Surrogate-model predictions for known or invented materials (not calculations).

ML-r2SCAN predicts that monoclinic Sr3Au2Sn7 (space group P2/m, No. 10) has a C11 of 75 GPa.
ML-r2SCAN+U predicts that cubic LiCuNiMn3O8 (space group P213, No. 198) has a C11 of 266 GPa.
ML-r2SCAN predicts that rhombohedral Zn3Al2S6 (space group R3, No. 146) has a C11 of 96 GPa.
ML-r2SCAN+rVV10 predicts that triclinic C10H8CdBrN3O2 (space group P-1, No. 2) has a C11 of 24 GPa.
ML-r2SCAN gives rhombohedral Rh4GaAs (space group R-3m, No. 166) a C11 of 300 GPa.
ML-r2SCAN predicts that monoclinic Na2DyCdHgBr6Cl3 (space group C2, No. 5) has a C11 of 37 GPa.
ML-r2SCAN predicts that HoSnGe (space group Cmcm) has a C11 of 133 GPa.
ML-r2SCAN gives trigonal Sr2TbGa6CuPt (space group P-31m, No. 162) a C11 of 117 GPa.